Machine-learning estimates, not calculations

{"compound": "3C-carborundum", "space_group": "F-43m", "system": "Fe_i diffusion, 1+ charge state", "method": "ML-r2SCAN", "migration barrier [eV]": 2.51}
{"compound": "garnet Y3Al5O12", "space_group": "Ia-3d", "system": "Br_i diffusion, 1+ charge state", "method": "ML-estimated r2SCAN", "migration barrier [eV]": 1.05}